Formula  Space group  Case  Method  Ionization energy [eV]
TaNb2TlB2O10(10-1)  C2/m, No. 12  -  ML-r2SCAN  4.8
CsInOBr2(010)  Pbcm, No. 57  -  ML-r2SCAN  6.2
Cs2In3Ge2Te7Pb(010)  P-1, No. 2  -  ML-r²SCAN+rVV10  4.3
MgInGaO4  R3m  (11-20) surface  ML-r2SCAN  6.1
CoGa2F9  P-3m1  (10-10) surface  ML-r2SCAN  9.6
ordered Ge0.5Si0.5(210)  F-43m, No. 216  -  ML-r2SCAN  5.0
Y9ZrBi2Cl3O17  P41212  (100) surface  ML-r²SCAN+rVV10  5.5
C16H12FNO2S(001)  P-1, No. 2  -  ML-r²SCAN+rVV10  5.4